Estimated by a model fitted to DFT

Compound & Space group & Case & Functional & Result \\
\hline
beta-Ga$_{2}$O$_{3}$ & C2/m, no. 12 & oxygen self-interstitial neighboring a gallium self-interstitial & ML-HSE & binding energy (positive if they attract) (Ga_i(+3) + O_i(0) → Ga_i–O_i(+3)) 0.46 eV \\
zinc-blende CdTe & - & nickel interstitial neighboring an indium-for-cadmium substitution & ML-estimated HSE & binding energy (positive if they attract) (In_Cd(+1) + Ni_i(0) → In_Cd–Ni_i(+1)) 0.1 eV \\
zinc-blende InP & F-43m, no. 216 & copper-for-indium substitution neighboring a calcium-for-indium substitution & estimated HSE & binding energy (positive if they attract) (Fermi level at the valence band's top) 0.35 eV \\
diamond cubic Si & Fd-3m & Ag on Si's site next to a vacancy of Si & surrogate HSE & binding energy (positive if they attract) (Ag_Si(0) + v_Si(-1) → Ag_Si–v_Si(-1)) 3.33 eV \\
beta-Si3N4 & P63/m & Ga on Si's site next to Hf on Si's site & ML-predicted HSE & binding energy (positive if they attract) (between neutral defects) 0.08 eV \\
hafnon (HfO$_{4}$Si) & - & nitrogen interstitial neighboring a niobium-for-hafnium substitution & surrogate HSE & binding energy (positive if they attract) (Nb_Hf(+1) + N_i(-1) → Nb_Hf–N_i(0)) 1.38 eV \\
m-HfO$_{2}$ & - & niobium-for-hafnium substitution neighboring an indium-for-hafnium substitution & ML-predicted HSE & binding energy (positive if they attract) (between neutral defects) 3.52 eV \\
4H-CSi & - & tellurium-for-silicon substitution neighboring a nitrogen-for-carbon substitution & estimated HSE & binding energy (positive if they attract) (between neutral defects) 1.37 eV \\
zincite (OZn) & - & cobalt interstitial neighboring an arsenic-for-zinc substitution & ML-estimated HSE & binding energy (positive if they attract) (As_Zn(+2) + Co_i(+1) → As_Zn–Co_i(+3)) -0.97 eV \\
sapphire (Al$_{2}$O$_{3}$) & - & tungsten-for-aluminum substitution neighboring an iron-for-aluminum substitution & ML-predicted HSE & binding energy (positive if they attract) (Fe_Al(0) + W_Al(+1) → Fe_Al–W_Al(+1)) 0.51 eV \\
hexagonal La$_{2}$O$_{3}$ & P-3m1, no. 164 & lithium interstitial neighboring a nitrogen-for-oxygen substitution & estimated HSE & binding energy (positive if they attract) (between neutral defects) 3.05 eV \\
wurtzite AlN & - & tellurium-for-nitrogen substitution neighboring a manganese-for-aluminum substitution & ML-estimated HSE & binding energy (positive if they attract) (Mn_Al(-1) + Te_N(0) → Mn_Al–Te_N(-1)) 1.29 eV \\
zinc-blende AlAs & - & nitrogen interstitial neighboring a tellurium-for-arsenic substitution & estimated HSE & binding energy (positive if they attract) (Fermi level at the valence band's top) -0.36 eV \\
cubic O$_{3}$Sc$_{2}$ & Ia-3, no. 206 & zirconium-for-scandium substitution neighboring a manganese-for-scandium substitution & ML-HSE & binding energy (positive if they attract) (Mn_Sc(+2) + Zr_Sc(+1) → Mn_Sc–Zr_Sc(+3)) -0.38 eV \\
m-O$_{2}$Zr & - & zirconium vacancy neighboring an yttrium-for-zirconium substitution & surrogate HSE & binding energy (positive if they attract) (Fermi level at the host's own trapped hole's level) -0.1 eV \\
bixbyite O$_{3}$Y$_{2}$ & - & copper interstitial neighboring an oxygen vacancy & ML-estimated HSE & binding energy (positive if they attract) (Fermi level at the conduction band's bottom) 0.82 eV \\
C & Fd-3m & Nb on C's site next to S on C's site & ML-estimated HSE & binding energy (positive if they attract) (Nb_C(+1) + S_C(+2) → Nb_C–S_C(+3)) -1.96 eV \\
2H-MoS$_{2}$ & P6$_{3}$/mmc, no. 194 & phosphorus-for-sulfur substitution neighboring an arsenic-for-sulfur substitution & ML-HSE & binding energy (positive if they attract) (As_S(0) + P_S(-1) → As_S–P_S(-1)) 0.18 eV \\
low quartz (O$_{2}$Si) & - & hafnium-for-silicon substitution neighboring an arsenic-for-oxygen substitution & estimated HSE & binding energy (positive if they attract) (As_O(-1) + Hf_Si(0) → As_O–Hf_Si(-1)) 0.42 eV \\
h-BN & P63/mmc & N on B's site next to Ta on B's site & estimated HSE & binding energy (positive if they attract) (between neutral defects) 1.83 eV \\
romarchite (OSn) & - & lithium-for-tin substitution neighboring a fluorine-for-oxygen substitution & ML-predicted HSE & binding energy (positive if they attract) (between neutral defects) 1.12 eV \\
Cu2O & Pn-3m & Ge on Cu's site next to O on Cu's site & ML-predicted HSE & binding energy (positive if they attract) (Ge_Cu(+1) + O_Cu(+1) → Ge_Cu–O_Cu(+2)) 0.04 eV \\
rock-salt MgO & - & vanadium interstitial neighboring a hydrogen interstitial & ML-estimated HSE & binding energy (positive if they attract) (H_i(-1) + vanadium_i(0) → H_i–vanadium_i(-1)) 0.7 eV \\
zinc-blende GaP & F-43m & Fe on Ga's site next to interstitial vanadium (V, which isn't a vacancy) & ML-predicted HSE & binding energy (positive if they attract) (Fe_Ga(-1) + vanadium_i(+1) → Fe_Ga–vanadium_i(0)) 0.98 eV \\